These calculated values have been blurred a little, so none is exact.

When the Ta3Sb/6H-SiC(0001) interface (remark: this method failed its lab check) is treated with approximate r2SCAN with HSE06 band edges, the n-type Schottky barrier height is 0.58 eV.
The value we adopt for the approximate r²SCAN maximum E_saddle among steps that move the dopant of Va_{Sc}-mediated B_{Sc} diffusion in bixbyite scandium sesquioxide (q=-3) is 2.57 eV.
The charge-state transition level (2+/+) referenced to the VBM for the Y_{Hf}–Y_{Zr} center in monoclinic ordered Hf0.5Zr0.5O2 (Pc, ordered alloy) (remark: the host may rearrange around Y_Hf–Y_Zr(+2); the host may rearrange around Y_Hf–Y_Zr(+1)), according to approximate r²SCAN, is about -0.18 eV.
Estimated upper bound for the barrier height of long-range 3-D migration for Va_{O}-mediated S_{O} diffusion in β-gallium sesquioxide (q=+2) (approximate r²SCAN): about 2.85 eV.
Within the approximate r²SCAN approximation, the upper bound on the migration barrier in the (1 0 0) plane for interstitial Zr diffusion in θ-aluminum(III) oxide (q=+2) takes the value 2.78 eV.
What does approximate HSE06 with spin–orbit coupling give for the valence band offset of AlSb with respect to In0.75Ga0.25As0.75Sb0.25 of the AlSb/In0.75Ga0.25As0.75Sb0.25 interface, (001) orientation, at the in-plane lattice constant of GaSb? -0.07 eV.
The predicted complex binding energy for (Cd_{Ga}–Va_{Ga})[+] from Cd_{Ga}[0] + Va_{Ga}[+] (positive if bound) for the Cd_{Ga}–Va_{Ga} center in wurtzite gallium mononitride (P63mc) (remark: Cd_Ga–v_Ga(+1) can rearrange into a lower defect; the host may rearrange around Cd_Ga–v_Ga(+1); Cd_Ga–v_Ga can rearrange into a lower defect), using approximate r²SCAN, is about 0.77 eV.
For the InAs/In0.3125Ga0.6875Sb interface, (110) orientation, at the in-plane lattice constant of AlAs0.0625Sb0.9375, the approximate HSE06 with spin–orbit coupling conduction band offset of In0.3125Ga0.6875Sb with respect to InAs is 0.93 eV.
For the complex binding energy for Fermi level at the conduction band minimum (positive if bound) for the Va_{Si}–Li_{i} center in α-quartz silicon(IV) oxide (remark: the atom fills the vacancy; v_Si–Li_i(-3) may not be converged; v_Si(-4) may not be converged; the host may rearrange around Li_i(-1)), the approximate HSE value is 3.61 eV.
Approximate HSE complex binding energy for Fermi level at the conduction band minimum (positive if bound) for the Sb_{Si}–H_{i} center in elemental silicon-I: 1.40 eV.
System: the interface between MoSi and a-HfO2 (remark: a learned potential made the glass); functional: approximate r²SCAN; unrelaxed work of separation: about 1.65 J/m^2.
